To the reader: each result here is what a machine-learned model estimates the named functional would give, not a calculation or measurement. Some random noise has been added.

At the ML-predicted HSE06 level, the defect binding energy (pair and separate parts all uncharged, positive means bound) for a complex of an extra Na atom between lattice sites and one Bi atom in place of a host As atom at nearest-neighbour separation in zinc-blende BAs is 0.4 eV.
Property: pairing energy (isolated neutral defects minus neutral pair, positive if bound); system: the first-neighbour pair formed by Sb at a site normally held by As and a vacancy on the As sublattice in zinc-blende GaAs; ML-predicted HSE06 value: 0.3 eV.
Going by ML-predicted HSE06, the interstitial detachment energy (cost of moving the added interstitial far from the cluster, all species neutral) for Si (Fd-3m) containing the Li interstitial attached to a vacancy whose nearest neighbours include four S should be 1.3 eV.
Note that the ML-predicted r2SCAN work of separation (relaxed, with the impurity staying on whichever surface gives the lower energy) for the Sb(0001)-on-CoSi(001) (FeSi structure) interface carrying Mn at 4.7 atoms per nm² (remark: not checked against measurements) is about 1.8 J/m2.
For the pairwise binding energy of the nearest-neighbour pair of the C_P substitutional defect and interstitial Au in InP (F-43m) (remark: all defects neutral), ML-predicted HSE06 yields 0.68 eV.
Applied to P at a site normally held by Si at the interface between ScIn3 and Si(001) (remark: an idealized interface), ML-predicted r2SCAN gives the bulk-to-interface segregation energy as -0.9 eV.
For Pd(001) bonded to RuO2(101) (rutile structure) with an amount of C equivalent to 0.20 ML in between (remark: this method has passed no lab check, and failed one on pairs that react), the relaxed work of separation expected from ML-predicted r2SCAN+rVV10 is about 1.9 J/m².
Note that the ML-predicted r2SCAN minimum segregation energy (interface minus semiconductor interior, at the most favourable site) for a single Mg atom replacing Ge at the interface of Ge(110) with an overlayer of NbSi2 (remark: an idealized interface) is -1.68 eV.
The short answer is that the ML-predicted HSE06 neutral-pair binding energy (positive when the pair is more stable than its separate neutral parts) for the Be_Si substitutional defect directly beside the Ni_i defect in SiGe, ordered as zinc blende (the real alloy is random) is 1.73 eV.
For the pair binding strength (energy by which the neutral pair lies below its separate neutral constituents) of Cd occupying one Zn site in the first coordination shell of the Bi_O substitutional defect in ZnO, ML-predicted HSE06 yields -1.00 eV.
The defect-defect binding energy obtained with ML-predicted HSE06 for substitutional P on the Si site directly beside interstitial Pd in SiGe, ordered as zinc blende (the real alloy is random) (remark: all defects neutral) is about 0.50 eV.
The entry for ZnSe with Sb substituting for Se sitting right next to the Se vacancy records the ML-predicted HSE06 neutral binding energy (referenced to the two isolated neutral defects, positive if pairing is favoured) as 2.6 eV.
We report the ML-predicted r2SCAN relaxed work of separation for the Ce(001)/Ta2C(01-12) (anti-CdI2 structure) junction incorporating F at a dose of 1.3e15 cm^-2 (remark: not checked against measurements) as about 1.1 J/m2.
For K(110) in contact with anti-CdI2-type Ta2C(01-11) across an interface containing 12.3 atoms of N per square nanometre (remark: not checked against measurements), the interfacial work of separation (both surfaces relaxed, impurity retained by the one that binds it more strongly) at the ML-predicted r2SCAN level of theory is about 1.8 J/m².
